These calculated values have been blurred a little, so none is exact.

If approximate HSE is used for Ge on Al's site next to Sc on Al's site in wurtzite AlN (P63mc) (remark: some electrons of Ge_Al–Sc_Al(-2) may be the host's own), the resulting (-1/-2) charge transition level above the VBM is about 4.83 eV.
For a gallium–carbon defect pair (Ga_Si–C_i) in 4H-SiC, we find the approximate HSE (0/-1) charge transition level above the VBM to be about 1.94 eV.
The predicted (+2/0) charge transition level above the VBM for an oxygen–phosphorus defect pair (ON–PSi) in beta-Si3N4, using approximate HSE, is about 1.42 eV.
Modelling a carbon–fluorine defect pair (C_O–F_i) in alpha-quartz SiO2 (remark: C_O–F_i can rearrange into a lower defect) with approximate PBE0, one finds that the (0/-1) charge transition level above the VBM is 6.0 eV.
Note on a sulfur–sulfur defect pair (SO–SO) in low quartz (SiO2): (+1/0) charge transition level above the VBM with approximate HSE is 2.39 eV.
Modelling a carbon–copper defect pair (C_Si–Cu_i) in alpha-quartz SiO2 (No. 154) (remark: the host may rearrange around C_Si–Cu_i(-1); C_Si–Cu_i can rearrange into a lower defect) with approximate HSE, one finds that the (0/-1) charge transition level above the VBM is about 5.51 eV.
The approximate HSE data give the (+1/0) charge transition level above the VBM for a magnesium–magnesium defect pair (MgIn–MgIn) in bixbyite In2O3 (remark: the host may rearrange around Mg_In–Mg_In(+1)) as 0.71 eV.
For a tellurium–vacancy defect pair (TeAs–VAs) in CuAu-I ordered GaInAs2 (an ordered alloy), the (+2/0) charge transition level above the VBM expected from approximate HSE is 1.01 eV.
Note on a sulfur–carbon defect pair (S_C–C_i) in 4H-SiC (remark: S_C–C_i(0) has rearranged away from the named sites; S_C–C_i(-1) has rearranged away from the named sites): (0/-1) charge transition level above the VBM with approximate HSE is about 3.37 eV.
For a silicon–vacancy defect pair (SiHf–VHf) in ZrHfO4 (No. 7, an ordered alloy) (remark: the host may rearrange around Si_Hf–v_Hf(-1); Si_Hf–v_Hf(-4) may not be converged), the (-1/-4) charge transition level above the VBM at the approximate HSE level of theory is about 1.60 eV.
If you need the (0/-1) charge transition level above the VBM for a zinc–zinc defect pair (ZnGa–ZnGa) in β-Ga2O3, approximate PBE0 gives 1.63 eV.
As for a scandium–titanium defect pair (ScHf–TiHf) in monoclinic HfO2 (remark: the host may rearrange around Sc_Hf–Ti_Hf(+1)), the (+1/0) charge transition level above the VBM with approximate PBE0 comes out at about 0.2 eV.
In the approximate r²SCAN description of a lanthanum–fluorine defect pair (La_Zr–F_i) in monoclinic ZrO2 (remark: the host may rearrange around La_Zr–F_i(0)), the (0/-2) charge transition level above the VBM is 1.31 eV.
Our approximate HSE estimate of the (0/-1) charge transition level above the VBM for a boron–fluorine defect pair (B_Ga–F_i) in wurtzite GaN (remark: B_Ga–F_i can rearrange into a lower defect) is 1.79 eV.
The short answer is that the approximate r²SCAN (+1/-1) charge transition level above the VBM for N on O's site next to a vacancy of O in alpha-SnO (P4/nmm) is 0.39 eV.
The entry for a zinc–vacancy defect pair (ZnIn–VIn) in bixbyite In2O3 (remark: the host may rearrange around Zn_In–v_In(+2); the host may rearrange around Zn_In–v_In(+1)) records the approximate PBE0 (+2/+1) charge transition level above the VBM as 0.98 eV.
